These calculated values have been blurred a little, so none is exact

[approximate HSE06] monoclinic HfO2, Ta occupying one Hf site and Y substituting for Hf side by side: association energy for Ta_Hf(0) + Y_Hf(-1) → Ta_Hf–Y_Hf(-1) = -0.12 eV